Properties predicted by machine learning for materials that may not exist (not first-principles results)

When cubic ThRhSb (F4̄3m) is calculated with ML-r2SCAN+rVV10 and r2SCAN, the magnitude of the piezoelectric charge constant under hydrostatic pressure is 0.04 pC/N.
We ran ML-r2SCAN+rVV10 and r2SCAN on orthorhombic Ba₃MgO₄ (Pmn2₁) and found that its magnitude of the piezoelectric charge constant under hydrostatic pressure is 4.90 pC/N.
When cubic Mg₃CuTe₄ (P4̄3m) is calculated with ML-r2SCAN+rVV10 and r2SCAN, the magnitude of the piezoelectric charge constant under hydrostatic pressure is 0.00 pC/N.
When monoclinic Cs₃AcO(CO₃)(O₂)₂ (Cm) is calculated with ML-r2SCAN meta-GGA, the magnitude of the piezoelectric charge constant under hydrostatic pressure is 1.24 pC/N.
We ran ML-r2SCAN meta-GGA on cubic Cd₄Al₆O₁₂Se (I4̄3m) and found that its magnitude of the piezoelectric charge constant under hydrostatic pressure is 0.00 pC/N.
We ran ML-r2SCAN meta-GGA on tetragonal ordered Mg₀.₅Zn₀.₅SnAs₂ (I4̄) and found that its magnitude of the piezoelectric charge constant under hydrostatic pressure is 0.00 pC/N.
When rhombohedral Al₉Bi₂Sb₉ (R3m) is calculated with ML-r2SCAN meta-GGA, the magnitude of the piezoelectric charge constant under hydrostatic pressure is 0.41 pC/N.
We ran ML-r2SCAN meta-GGA on tetragonal K₄SnS₄ (P4̄2₁c) and found that its magnitude of the piezoelectric charge constant under hydrostatic pressure is 0.23 pC/N.